Within ML-r2SCAN+rVV10 with HSE06 band edges, the M′-fergusonite-structured YTaO<sub>4</sub>(010)–Rh(111) interface is found to have an n-type Schottky barrier height of 1.51 eV.
Within ML-PBE0, InTm<sub>2</sub>W<sub>2</sub>O<sub>8</sub>(AsO<sub>4</sub>) (space group C2/c) (remark: without LO-TO splitting) is found to have an ω<sub>max</sub>(Γ) of 981 1/cm.
Lu<sub>6</sub>CdSnO<sub>12</sub> (space group Cc) was studied in ML-r2SCAN, where its effective mass of holes equals 5.2 mₑ.
the Ag(100)/single-layer PtSe<sub>2</sub> contact was studied in ML-r2SCAN+rVV10 with HSE06 band edges (remark: this method failed a lab check), where its n-type Schottky barrier height equals 0.75 eV.
HgAu<sub>7</sub>TcSb<sub>7</sub>F<sub>48</sub> (space group P1) was studied in ML-r2SCAN+rVV10, where its shear elastic modulus equals 6.8 GPa.
Within ML-r2SCAN+rVV10, Bi<sub>6</sub>MnTe<sub>10</sub> (space group R-3m) is found to have a m<sub>e</sub>* of 0.267 mₑ.
Within ML-RPBE, orthorhombic TmCrO<sub>3</sub>(0 0 1) is found to have an adsorption energy of CH<sub>3</sub> calculated with the RPBE functional of 0.69 eV.
Within ML-r2SCAN, the point defect Vac<sub>Ga</sub><sup>0</sup> in GaFe (space group Pm-3m) (μ_Ga at the Ga-rich limit) is found to have a formation energy E<sub>f</sub> of 0.44 eV.
amorphous Co78Ge7Sc15 was studied in ML-r2SCAN (remark: a learned potential made the glass; the modulus is about 15% above a fully relaxed glass's), where its E-modulus equals 126 GPa.
Within ML-DD-RSH-CAM, interstitial H in SrPbTeO6 (space group P312) (remark: further charges may be stable) is found to have a charge-state transition level (0/+) referenced to the VBM of 4.42 eV.
AgZrF<sub>6</sub> (space group P-1) was studied in ML-r2SCAN, where its effective mass of holes equals 12.4 mₑ.
Within ML-HSE06 + SOC, the Hg<sub>0.25</sub>Mg<sub>0.75</sub>Se/Al<sub>0.5625</sub>Ga<sub>0.4375</sub>Sb interface on Hg<sub>0.4375</sub>Mg<sub>0.5625</sub>Se(001) (remark: this method failed a lab check) is found to have a conduction band discontinuity ΔE<sub>c</sub> (positive if higher in Al<sub>0.5625</sub>Ga<sub>0.4375</sub>Sb) of 0.81 eV.
hcp Lu(0001) deposited on monoclinic CaGa<sub>4</sub>O<sub>7</sub>(100) was studied in ML-r2SCAN+rVV10 (remark: this method failed a lab check), where its work of separation W<sub>sep</sub> equals 4.12 J/m^2.
Pnma MoO3(100) on Fm-3m SrO(100) was studied in ML-r2SCAN+rVV10 with HSE06 band edges, where its valence band discontinuity ΔE<sub>v</sub> (positive if higher in MoO<sub>3</sub>) equals -1.90 eV.
a Pb<sub>3</sub>Nb gate electrode on a-SiO<sub>2</sub> was studied in ML-r2SCAN (remark: a learned potential made the glass; this method failed a lab check), where its effective work function equals 3.99 eV.
Pm-3m KHgF3(110) on Pnma Sb2S3(100) was studied in ML-r2SCAN+rVV10 with HSE06 band edges, where its valence band discontinuity ΔE<sub>v</sub> (positive if higher in KHgF<sub>3</sub>) equals -1.18 eV.
The (11-26) surface of InAlFeF6 (space group P312) (from the bulk band edges) was studied in ML-HSE06, where its valence band maximum below the vacuum level equals 6.00 eV.
Li2MgSi (space group P-43m) was studied in ML-r2SCAN, where its low-frequency dielectric constant equals 29.1.
Within ML-r2SCAN, KAgSnUO7 (space group Imma) (temperature: 300) is found to have a mean κ<sub>lat</sub> at 300 K with no phonon–isotope scattering (r2SCAN phonon BTE) of 2.96 W/mK.
Within ML-r2SCAN, La<sub>2</sub>CuBiRhS<sub>8</sub> (space group Pmmm) is found to have a plasma frequency of 2.05 eV.
Ca<sub>2</sub>RuAgN (space group P4/mmm) was studied in ML-r2SCAN, where its ΔE<sub>f</sub> equals -0.49 eV per atom.
Within ML-r2SCAN with HSE06 band edges, Zn on O's site in ZnBe3O4 (space group P-43m) (in the growth that favours it most) (remark: further charges may be stable) is found to have a formation energy for E<sub>F</sub> in the middle of the band gap of 5.10 eV.
Within ML-r2SCAN, Ca and Sr on each other's sites in Sr5Ca24 (space group I-43m) (charge: 0) is found to have an E<sub>f</sub> (close antisite pair) of -0.06 eV.
the rhombohedral CsICl<sub>2</sub>(12-32)/cuprite Cu<sub>2</sub>O(110) interface was studied in ML-r2SCAN+rVV10 with HSE06 band edges, where its valence band discontinuity ΔE<sub>v</sub> (positive if higher in CsICl<sub>2</sub>) equals -1.35 eV.